1. Hg2GeO4 in Fddd, Al on Ge's site: ML-r2SCAN+rVV10 with HSE06 band edges (remark: further charges may be stable) (0/-) CTL above the VBM 0.77 eV
2. Ag2Ni3Mn3FePa(PO4)6 in C2, #5: ML-r2SCAN+U bulk modulus K 128 GPa
3. Zr2AgSe4O13 in C2/c, #15: ML-r²SCAN modulus of rigidity 21.3 GPa
4. Ba2Mo3As3 in P-6m2, #187: ML-r²SCAN predicted bandgap 0.00 eV
5. Cu2MnSnSe4 in Pmn2_1, #31, (101) surface plane, from the bulk band edges: ML-r²SCAN valence band maximum below the vacuum level 5.14 eV
6. bcc molybdenum (110)/trigonal silicon disulfide (10-10) interface: ML-r2SCAN+rVV10 (remark: this method failed a lab check) W_sep 2.55 J/m^2
7. ZrSi2 in P6/mmm, (10-12) surface: ML-r²SCAN work function Φ 4.04 eV
8. ScIn3FeN5 in Iba2, #45: ML-HSE06 with spin-orbit coupling where it matters, over all directions electron band mass 0.39 m_0
9. Tl6Pb2O2N in C2/m, #12, (31-2) surface plane: ML-r²SCAN work function Φ 3.60 eV
10. Y3FeO6 in Cmc2_1, #36: ML-r2SCAN+U predicted bandgap 3.09 eV
11. CdMnSn2O6 in R3, #146: ML-r²SCAN electron band mass 0.243 m_0
12. C10H9N3O2S2 in P-1, #2: ML-r2SCAN+rVV10 modulus of rigidity 5.9 GPa
13. Mn4PdNi4Zn7Ge2 in P4/mmm, #123: ML-r2SCAN+rVV10 modulus of rigidity 50 GPa
14. potassium tantalate/CaxPb1−xSnO3 (x = 0.5) heterostructure on a (001) AgTa0.25Nb0.75O3 substrate: an ML model of a dielectric-dependent hybrid + SOC (remark: this method failed a lab check) conduction-band edge of Ca0.5Pb0.5SnO3 above that of KTaO3 0.61 eV
15. Fe5GaB4 in Pmmm, #47, (111) surface plane: ML-r²SCAN work function Φ 4.92 eV
16. In4GeAs2Se in I-42m, #121, (101) surface plane: ML-r2SCAN+rVV10 surface energy σ 0.74 J/m^2